These calculated values have been blurred a little, so none is exact

## alpha-Al2O3 [R-3c], F occupying one O site as a nearest neighbour of Y substituting for Al
approximate HSE06 results
defect-pair binding energy for F_O(-1) + Y_Al(0) → F_O–Y_Al(-1): 1.32 eV

## ferroelectric orthorhombic HfO2, one Si atom in place of a host Hf atom in the first coordination shell of a single Y atom replacing Hf
approximate HSE06 results
binding energy of the pair in charge state 0: 0.46 eV

## diamond (C), Sn in place of one C atom beside a N atom occupying a C site
approximate HSE06 results
pair binding energy for a Fermi level at the valence band's top: 1.76 eV

## low quartz (SiO2), interstitial Li atom next to Mg at a site normally held by Si
approximate HSE06 results
energy released by the reaction Mg_Si(-2) + Li_i(+1) → Mg_Si–Li_i(-1): 2.3 eV